Estimated by a model fitted to DFT

compound, symmetry, system, functional, remark, result
CdTe (cadmium telluride), "F-43m, cubic", "diffusion of interstitial platinum, zinc-blende, q = +1", surrogate r²SCAN, -, migration barrier 0.48 eV
zinc-blende indium phosphide, -, indium-site vacancy complexed with an arsenic dopant on an indium site, ML-HSE06, -, binding energy E_b for neutral pair from neutral constituents (positive = bound) 1.66 eV
zinc-blende SiGe, -, "nitrogen dopant on a germanium site complexed with a gold dopant on a silicon site, modeled as an ordered alloy", surrogate HSE06, shallow levels aren't counted, (2−/−) level relative to the valence band maximum 0.97 eV
wurtzite gallium nitride, -, sodium interstitial complexed with a beryllium interstitial, ML-predicted HSE06, -, binding energy E_b for neutral pair from neutral constituents (positive = bound) -0.13 eV
monoclinic HfO2, P21/c, Ag on Hf's site next to In on Hf's site, ML-HSE06, shallow levels aren't counted, (3−/2−) level relative to the valence band maximum 2.11 eV
alpha-alumina, -, vanadium interstitial complexed with an aluminum-on-oxygen antisite, ML-HSE06, -, binding energy E_b for neutral pair from neutral constituents (positive = bound) 3.85 eV
Si2N2O, Cmc21, O on N's site next to a vacancy of O, ML-HSE06, -, binding energy E_b for (O_N-V_O)′′′ formed from O_N′ + V_O′′ (positive = bound) 0.51 eV
hexagonal lanthanum oxide, "P-3m1, trigonal", oxygen-site vacancy complexed with a carbon dopant on an oxygen site, ML-predicted HSE06, shallow levels aren't counted, (6+/8+) level relative to the valence band maximum 1.98 eV
ZrSiO4, I41/amd, C on Zr's site next to Ca on Si's site, ML-estimated HSE06, shallow levels aren't counted, (4−/2−) level relative to the valence band maximum 5.5 eV
diamond-cubic Ge, Fd-3m, F on Ge's site next to Ga on Ge's site, ML-predicted HSE06, -, binding energy E_b for (F_Ge-Ga_Ge)• formed from F_Ge•• + Ga_Ge′ (positive = bound) 1.26 eV
rutile SnO2, P42/mnm, Mg on Sn's site next to interstitial Cu, surrogate HSE06, shallow levels aren't counted, (0/+) level relative to the valence band maximum 1.17 eV
zinc-blende GaAs, F-43m, Cd on Ga's site next to P on Ga's site, estimated HSE06, shallow levels aren't counted, (−/+) level's depth below the conduction band minimum 0.23 eV
Si (silicon), "Fd-3m, cubic", "diffusion of interstitial chlorine, diamond-cubic, q = -1", surrogate HSE06, -, migration barrier 1.22 eV
β-silicon nitride, -, rhenium dopant on a silicon site complexed with an iodine dopant on a nitrogen site, ML-predicted HSE06, shallow levels aren't counted, (+/2+) level's depth below the conduction band minimum 3.34 eV
quartz (silica), "P3221, trigonal", hafnium dopant on a silicon site complexed with a boron dopant on a silicon site, ML-estimated HSE06, -, binding energy E_b for neutral pair from neutral constituents (positive = bound) 0.52 eV
ZnTe (zinc telluride), "F-43m, cubic", "diffusion of interstitial germanium, zinc-blende, q = +4", estimated r²SCAN, -, migration barrier 1.36 eV
monoclinic zirconia, -, chromium interstitial complexed with an oxygen-site vacancy, ML-predicted HSE06, -, binding energy E_b for neutral pair from neutral constituents (positive = bound) 1.27 eV
2H-tungsten diselenide, -, sodium interstitial complexed with an aluminum dopant on a tungsten site, ML-estimated HSE06, -, "binding energy E_b for n-type limit, E_F = E_c (positive = bound) 1.24 eV"
α-quartz germanium dioxide, -, potassium interstitial complexed with a silicon dopant on an oxygen site, ML-HSE06, shallow levels aren't counted, (−/0) level relative to the valence band maximum 3.71 eV
ZnS, F-43m, "Mo migration by the interstitial mechanism, zinc-blende, charge +2", ML-predicted r²SCAN, -, migration barrier 1.12 eV
romarchite (tin monoxide), -, zinc dopant on a tin site complexed with an iodine dopant on an oxygen site, estimated HSE06, -, binding energy E_b for neutral pair from neutral constituents (positive = bound) 1.03 eV
beta-gallium oxide, -, nitrogen interstitial complexed with a hafnium dopant on a gallium site, ML-HSE06, shallow levels aren't counted, (+/2+) level relative to the valence band maximum 1.82 eV
Y3Al5O12 (YAG), "Ia-3d, cubic", "diffusion of the C_O-V_O complex, garnet, q = -2", ML-predicted r²SCAN, -, migration barrier 3.6 eV
wurtzite aluminum nitride, -, oxygen interstitial complexed with a tin dopant on an aluminum site, surrogate HSE06, -, binding energy E_b for (Sn_Al-O_i)′′′ formed from Sn_Al′ + O_i′′ (positive = bound) -0.12 eV